| Crystal | Space group | Theory | Maximum phonon frequency [cm^-1] |
|---|---|---|---|
| A-site-ordered perovskite Cu₃Fe₄NdO₁₂ | - | ML-r2SCAN+U | 639 |
| AgGaSeTe | Cc | ML-r2SCAN+rVV10 | 254 |
| HgZn$_4$Si$_5$As$_{10}$ | C2 | ML-DFT-r2SCAN | 420 |
| La$_5$Hf$_2$Nb$_3$O$_{19}$ | C2/m | ML-DFT-r2SCAN | 837 |
| Sr$_6$YRh(BO$_3$)$_6$ | R$\bar{3}$ | ML-DFT-r2SCAN | 1370 |
| Pt$_3$Ga$_7$ | Im$\bar{3}$m | ML-DFT-r2SCAN | 241 |
| C10H8GaO6 | C2/c | ML-r2SCAN+rVV10 | 3402 |
| YZr$_4$N$_4$ | Cm | ML-r2SCAN+rVV10 | 565 |